ML-DD-RSH-CAM predicts that an iridium atom occupying a cadmium lattice site in hexagonal cadmium(II) telluride in P6₃mc (remark: further charges may be stable) has a transition level above valence band (+1/0) of 0.89 eV.